| Formula | Symmetry | Functional | Predicted bandgap [eV] |
|---|---|---|---|
| BiCa$_{4}$Hf$_{5}$O$_{28}$SbTi$_{5}$ | P1, triclinic | ML-DFT-HSE06 | 4.33 |
| AsCuPbS$_{3}$ | Pmn2$_{1}$, orthorhombic | ML-GW (G0W0@HSE06) | 1.88 |
| triclinic C12H9BrW2O2Te | P-1 | ML-DFT-HSE06 | 2.69 |
| MgO$_{4}$RhY | P4$_{2}$/mnm, tetragonal | ML-DFT-HSE06 | 2.73 |
| Ce$_{3}$HfK$_{3}$S$_{8}$ | R$\bar{3}$m, rhombohedral | ML-DFT-HSE06 | 2.58 |
| BaLa2BeO5 | Pna21 | ML-DFT-HSE06 | 5.21 |
| As$_{4}$Ba$_{2}$CaIn$_{2}$ | C2/m, monoclinic | ML-DFT-HSE06 | 0.68 |
| Si5O9(C2O4) | C2 | ML-DFT-HSE06 | 6.19 |